In what follows, the ML-estimated index of refraction of Mg$_{0.004}$Sr$_{0.085}$Cd$_{0.394}$Pb$_{0.516}$F$_{2}$ is taken as 1.69.